# Output of a DFT surrogate for known or invented materials (not first-principles results)

When H3U2O6(PO4) in C2/c is calculated with ML-r²SCAN, the estimated energy gap is 2.47 eV.

We ran ML-r2SCAN+rVV10 on Rb3Ag3HgBr8 in R-3m, no. 166 and found that its estimated energy gap is 1.75 eV.

When Mn3Re2O10 in R-3m, no. 166 is calculated with ML-r2SCAN+U, the estimated energy gap is 1.81 eV.

We ran ML-r²SCAN on Cs2Ga2TaO5(VO4) in P21/m, no. 11 and found that its estimated energy gap is 3.83 eV.

We ran ML-r²SCAN on Rh2AuGa in Ama2, no. 40 and found that its estimated energy gap is 0.00 eV.

When V3Tc6Mo4Pt3 in P4/mmm, no. 123 is calculated with ML-r²SCAN, the estimated energy gap is 0.00 eV.

When Cs2MoO2S2 in C2/c is calculated with ML-r2SCAN+rVV10, the estimated energy gap is 2.53 eV.

We ran ML-r2SCAN+U+rVV10 on Cd2MnI6 in P-31m and found that its estimated energy gap is 2.73 eV.

We ran ML-r²SCAN on Sr4Hf4Ge2BiSb7 in P4/mmm, no. 123 and found that its estimated energy gap is 0.00 eV.

When Hg2FeSbO6 in P1, no. 1 is calculated with ML-r2SCAN+U, the estimated energy gap is 1.02 eV.

We ran ML-r²SCAN on YHfC in C2/m, no. 12 and found that its estimated energy gap is 0.00 eV.

When Rh2GaC in P4332, no. 212 is calculated with ML-r2SCANh, the estimated energy gap is 0.00 eV.

We ran ML-r²SCAN on HgNb2Tc in Immm, no. 71 and found that its estimated energy gap is 0.00 eV.

When RbGa7Fe3Co12Ru in Fmm2, no. 42 is calculated with ML-r²SCAN, the estimated energy gap is 0.00 eV.

We ran ML-r²SCAN on Ca9Zn12Pd4Au2 in P2/m, no. 10 and found that its estimated energy gap is 0.00 eV.

When Y9Te2S4N3O3 in P-1, no. 2 is calculated with ML-r²SCAN, the estimated energy gap is 1.56 eV.

We ran ML-r²SCAN on CoCuSiPd9 in P321, no. 150 and found that its estimated energy gap is 0.00 eV.

When Ti10Sn6B in I-4m2, no. 119 is calculated with ML-r²SCAN, the estimated energy gap is 0.00 eV.

When La2RuCrIn in R-3, no. 148 is calculated with ML-r²SCAN, the estimated energy gap is 0.00 eV.

We ran ML-r2SCAN+rVV10 on RbBa2Ta5Sb2O20 in P1 and found that its estimated energy gap is 3.18 eV.

When Sr4GaTi5O15 in C2/m, no. 12 is calculated with ML-r2SCAN+rVV10, the estimated energy gap is 0.00 eV.

We ran ML-r²SCAN on La6GeN4 in Cmcm, no. 63 and found that its estimated energy gap is 0.00 eV.

When HfFeRuMg in R-3m, no. 166 is calculated with ML-r²SCAN, the estimated energy gap is 0.00 eV.

When Rb4TcAuICl5 in P2/m, no. 10 is calculated with ML-r2SCAN+rVV10, the estimated energy gap is 1.46 eV.